Surrogate-model predictions

AlN, vacancy-assisted Mo on Al sites (with V_Al) in charge state -2, wurtzite; estimated r2SCAN; activation energy for migration 3.08 eV
monoclinic HfO2, lutetium in place of one hafnium atom next to a magnesium atom occupying a hafnium site; estimated HSE06 (remark: shallow levels aren't counted); +1/0 level relative to the VBM 0.51 eV
4H-SiC (space group P63mc), interstitial Li directly beside Al occupying one C site; surrogate HSE06; binding energy (positive if they attract) (Al_C(0) + Li_i(+1) → Al_C–Li_i(+1)) 0.67 eV
diamond (C), V_C-K_i complex; surrogate HSE06; pair binding energy (v_C(-1) + K_i(+1) → v_C–K_i(0)) 4.7 eV
α-Al2O3 (space group R-3c), first-neighbour pair formed by Y on the Al sublattice and Zr on the Al sublattice; estimated HSE06; binding energy (positive if they attract) (Y_Al(0) + Zr_Al(-1) + e⁻ → Y_Al–Zr_Al(-2)) 0.97 eV
BAs, interstitially diffusing Ta in charge state -1, zinc-blende; ML-predicted r2SCAN; long-range migration barrier 2.67 eV
GaN, Ru_int(+4), wurtzite; surrogate HSE06; migration barrier 2.07 eV
monoclinic ZrO2 (space group P21/c), nearest-neighbor pair of Nb replacing a Zr atom and Mn replacing a Zr atom; surrogate HSE06; binding energy evaluated at mid-gap 0.33 eV
beta-Ga2O3 (space group C2/m), C-on-O substitution with Ni occupying one Ga site as its nearest neighbour; surrogate HSE06; binding energy with pair and constituents neutral 1.62 eV
zinc-blende GaAs, first-neighbour pair formed by one Cr atom in an interstitial position and a single C atom replacing As; ML-HSE06; binding energy evaluated at the conduction band's bottom 0.2 eV
BN (space group P63/mmc), K in interstitial configuration in the +1 charge state, hexagonal; surrogate r2SCAN; migration barrier 0.29 eV